Estimates for ideal, clean interfaces

Task: estimate the surrogate r2SCAN+rVV10 result for Fm-3m Fe3Si(110) on R-3m Pt2Te3(0001).
Answer: interfacial work of separation 1.31 J/m²

Task: estimate the surrogate r2SCAN+rVV10 result for a film of monoclinic CuAl(11-2) on orthorhombic lanthanum yttrium oxide (001) (remark: this method failed a lab check: work of separation).
Answer: interfacial work of separation 1.81 J/m²

Task: estimate the surrogate r2SCAN+rVV10 result for a film of monoclinic hafnium tritelluride (001) on rhombohedral Pt3Te4(0001).
Answer: interfacial work of separation 0.36 J/m²

Q: What does surrogate r2SCAN+rVV10 give for a film of hexagonal cobalt(0001) on monoclinic zirconia(110) (remark: this method failed a lab check: work of separation)?
A: The interfacial work of separation is 1.28 J/m².

Task: estimate the surrogate r2SCAN+rVV10 result for Fm-3m Rb2Te(111) on I41/amd CaCrO4(110).
Answer: interfacial work of separation 0.45 J/m²

Task: estimate the surrogate r2SCAN+rVV10 result for a film of WC-type molybdenum phosphide (10-10) on cubic LaPb3(110).
Answer: interfacial work of separation 1.85 J/m²

Task: estimate the surrogate r2SCAN+rVV10 result for Fm-3m ThN(111) on P63mc ZnS(10-10) [4H polytype] (remark: this method failed a lab check: work of separation).
Answer: interfacial work of separation 1.99 J/m²

Task: estimate the surrogate r2SCAN+rVV10 result for F-43m CdTe(110) on Pm-3m KZnF3(110).
Answer: interfacial work of separation 0.32 J/m²

Q: What does surrogate r2SCAN+rVV10 give for rhodium(001) bonded to C-terminated Ti3AlC(111) (remark: this method has passed no lab check, and failed one on pairs that react)?
A: The interfacial work of separation is 5.68 J/m².

Q: What does surrogate r2SCAN+rVV10 give for a film of cubic FeCo(110) on tetragonal Ag2BaGeS4(110) (remark: this method failed a lab check: work of separation)?
A: The interfacial work of separation is 1.7 J/m².

Task: estimate the surrogate r2SCAN+rVV10 result for a film of hexagonal chromium aluminum carbide (0001) on orthorhombic iron monoboride (001).
Answer: interfacial work of separation 4.84 J/m²

Task: estimate the surrogate r2SCAN+rVV10 result for P42/mnm TiO2(100) on P-3m1 TiS2(0001).
Answer: interfacial work of separation 0.25 J/m²

Task: estimate the surrogate r2SCAN+rVV10 result for a film of AuCu3-type TmIn3(100) on titanium dioxide (100) [P4_2/mnm] (remark: this method failed a lab check: work of separation).
Answer: interfacial work of separation 1.54 J/m²

Q: What does surrogate r2SCAN+rVV10 give for a film of CsCl-type YbIn(110) on fcc lead(100)?
A: The interfacial work of separation is 1.23 J/m².

Q: What does surrogate r2SCAN+rVV10 give for a film of hexagonal LaZn5(10-10) on hexagonal titanium monoselenide (10-10)?
A: The interfacial work of separation is 1.33 J/m².

Task: estimate the surrogate r2SCAN+rVV10 result for a film of orthorhombic AuSn4(110) on tetragonal CdZnTe2(100) [zincblende (110)] (remark: this method failed a lab check: work of separation).
Answer: interfacial work of separation 0.62 J/m²